Machine-learning estimates, not calculations

When the La_Zn-La_Zn associate in B4 ZnO is calculated with ML-HSE06, the E_b (energy cost of separating the pair) for La_Zn (q = +1) + La_Zn (q = +1) → (La_Zn–La_Zn) (q = +2) is -0.38 eV.

We ran ML-estimated HSE06 on the N_i-Na_i associate in alpha-quartz SiO2 and found that its E_b (energy cost of separating the pair) for N_i (q = 0) + Na_i (q = +1) → (N_i–Na_i) (q = +1) is 0.41 eV.

We ran ML-HSE06 on the Ag_Si-S_Si associate in diamond cubic Si and found that its E_b (energy cost of separating the pair) for Ag_Si (q = -1) + S_Si (q = +1) → (Ag_Si–S_Si) (q = 0) is 2.31 eV.

We ran estimated HSE06 on In on Sr's site next to interstitial Ti in tetragonal SrTiO3 in I4/mcm and found that its E_b (energy cost of separating the pair) for In_Sr (q = +1) + Ti_i (q = +3) → (In_Sr–Ti_i) (q = +4) is 0.38 eV.

When the Si_Al-W_Al associate in wurtzite AlN in P63mc, #186 is calculated with ML-predicted HSE06, the E_b (energy cost of separating the pair) for Si_Al (q = +1) + W_Al (q = -2) → (Si_Al–W_Al) (q = -1) is 1.27 eV.

When Cd on Hf's site next to interstitial N in monoclinic HfO2 in P21/c is calculated with surrogate HSE06, the E_b (energy cost of separating the pair) for Cd_Hf (q = -2) + N_i (q = +1) → (Cd_Hf–N_i) (q = -1) is 1.22 eV.

We ran ML-predicted HSE06 on the Fe_i-Na_i associate in cubic CeO2 and found that its E_b (energy cost of separating the pair) for neutral pair from neutral constituents is 0.28 eV.

We ran ML-HSE06 on the S_O-Ti_Zr associate in monoclinic ZrO2 in P21/c, #14 and found that its E_b (energy cost of separating the pair) for S_O (q = +6) + Ti_Zr (q = 0) → (S_O–Ti_Zr) (q = +6) is 0.96 eV.

We ran estimated HSE06 on Mo on Ga's site next to interstitial Mn in β-Ga2O3 in C2/m and found that its E_b (energy cost of separating the pair) for Fermi energy at mid-gap is -0.66 eV.

We ran surrogate HSE06 on the Cd_Ga-Zn_Ga associate in hexagonal GaN and found that its E_b (energy cost of separating the pair) for Fermi energy at the conduction band edge is -0.49 eV.

We ran surrogate HSE06 on the N_O-Zr_Al associate in rhombohedral AlLaO3 in R-3c, #167 and found that its E_b (energy cost of separating the pair) for N_O (q = +1) + Zr_Al (q = +1) → (N_O–Zr_Al) (q = +2) is 0.05 eV.

We ran estimated HSE06 on the B_Ge-N_Ge associate in zinc-blende SiGe (an ordered alloy) and found that its E_b (energy cost of separating the pair) for B_Ge (q = -1) + N_Ge (q = 0) → (B_Ge–N_Ge) (q = -1) is -0.02 eV.

We ran ML-predicted HSE06 on Ga on As's site next to Sc on Ga's site in zinc-blende GaAs in F-43m and found that its E_b (energy cost of separating the pair) for Fermi energy at the conduction band edge is 0 eV.

When the Al_In-Mo_In associate in c-In2O3 is calculated with ML-HSE06, the E_b (energy cost of separating the pair) for Al_In (q = 0) + Mo_In (q = +2) → (Al_In–Mo_In) (q = +2) is 0.13 eV.

When K on In's site next to interstitial Na in InGaZnO4 in P2/m (an ordered alloy) is calculated with estimated HSE06, the E_b (energy cost of separating the pair) for K_In (q = -1) + Na_i (q = +1) → (K_In–Na_i) (q = 0) is 0.69 eV.

We ran ML-HSE06 on the Sc_B-Si_B associate in zinc-blende BAs and found that its E_b (energy cost of separating the pair) for Sc_B (q = 0) + Si_B (q = +1) → (Sc_B–Si_B) (q = +1) is 0.02 eV.

When the Ga_In-Si_In associate in zinc-blende InP is calculated with ML-HSE06, the E_b (energy cost of separating the pair) for Ga_In (q = 0) + Si_In (q = +1) → (Ga_In–Si_In) (q = +1) is -0.04 eV.

We ran ML-predicted HSE06 on the Lu_W-H_i associate in 2H-WSe2 and found that its E_b (energy cost of separating the pair) for Lu_W (q = -2) + H_i (q = +1) → (Lu_W–H_i) (q = -1) is 1.13 eV.

We ran ML-estimated HSE06 on the B_Si-Bi_C associate in 3C-SiC and found that its E_b (energy cost of separating the pair) for neutral pair from neutral constituents is 3.85 eV.

When Re on Al's site next to interstitial O in α-Al2O3 in R-3c is calculated with surrogate HSE06, the E_b (energy cost of separating the pair) for neutral pair from neutral constituents is 2.57 eV.

We ran ML-HSE06 on the Zn_Zr-Cu_i associate in ZrHfO4 in Pc, #7 (an ordered alloy) and found that its E_b (energy cost of separating the pair) for Zn_Zr (q = -2) + Cu_i (q = +2) → (Zn_Zr–Cu_i) (q = 0) is 1.61 eV.

When the As_O-P_O associate in MgO in Fm-3m, #225 is calculated with ML-HSE06, the E_b (energy cost of separating the pair) for As_O (q = +2) + P_O (q = +3) → (As_O–P_O) (q = +5) is 0.97 eV.

We ran ML-HSE06 on In on Hf's site next to O on Hf's site in HfSiO4 in I41/amd and found that its E_b (energy cost of separating the pair) for In_Hf (q = -1) + O_Hf (q = +1) → (In_Hf–O_Hf) (q = 0) is 0.52 eV.

We ran ML-predicted HSE06 on the Ge_B-La_B associate in zinc-blende BN and found that its E_b (energy cost of separating the pair) for Fermi energy at the valence band edge is -0.53 eV.

We ran ML-estimated HSE06 on the Se_N-Zr_Si associate in beta-Si3N4 and found that its E_b (energy cost of separating the pair) for Fermi energy at the valence band edge is 0.04 eV.

When the B_Si-Ca_Si associate in Si2N2O in Cmc21, #36 is calculated with ML-HSE06, the E_b (energy cost of separating the pair) for B_Si (q = 0) + Ca_Si (q = 0) → (B_Si–Ca_Si) (q = 0) is 1.67 eV.

We ran surrogate HSE06 on W on Ge's site next to interstitial N in α-quartz GeO2 in P3121 and found that its E_b (energy cost of separating the pair) for W_Ge (q = +2) + N_i (q = 0) → (W_Ge–N_i) (q = +2) is 0.73 eV.

We ran ML-predicted HSE06 on the B_Ga-v_P associate in zinc-blende GaP and found that its E_b (energy cost of separating the pair) for B_Ga (q = 0) + v_P (q = -2) → (B_Ga–v_P) (q = -2) is -0.06 eV.

When N on O's site next to Sn on Sc's site in cubic Sc2O3 in Ia-3 is calculated with ML-predicted HSE06, the E_b (energy cost of separating the pair) for N_O (q = +4) + Sn_Sc (q = +1) → (N_O–Sn_Sc) (q = +5) is -1.13 eV.

We ran surrogate HSE06 on Si on O's site next to interstitial Fe in rutile TiO2 in P42/mnm and found that its E_b (energy cost of separating the pair) for Si_O (q = +1) + Fe_i (q = +1) → (Si_O–Fe_i) (q = +2) is 0.7 eV.

We ran estimated HSE06 on Sc on Be's site next to interstitial Cr in wurtzite BeO in P63mc and found that its E_b (energy cost of separating the pair) for Sc_Be (q = 0) + Cr_i (q = 0) → (Sc_Be–Cr_i) (q = 0) is 2.08 eV.

We ran ML-predicted HSE06 on the C_Ge-Sb_Ge associate in diamond-cubic Ge and found that its E_b (energy cost of separating the pair) for neutral pair from neutral constituents is 0.06 eV.